Estimated by a model fitted to DFT

estimated r²SCAN+rVV10 gives a film of AuI (001) on cubic CdS (110) an interface separation energy of 0.2 J/m^2.